Properties predicted by machine learning for possibly hypothetical materials (not calculations):

ML-r2SCAN+rVV10 with HSE06 band edges run on 1L-HfS₂/TiSe₂ interface (remark: this method failed a lab check) finished: φ_Bn = 0.58 eV